In0.25Al0.3125Ga0.4375As0.6875Sb0.3125–AlAs heterointerface grown on GaAs(001)
functional: ML-HSE06 with spin–orbit coupling
remark: this method failed a lab check
conduction band step from In0.25Al0.3125Ga0.4375As0.6875Sb0.3125 to AlAs: -0.08 eV

trigonal Na2SrHgI6 [#152]
functional: ML-r2SCAN and r2SCAN+rVV10
static relative permittivity: 8.5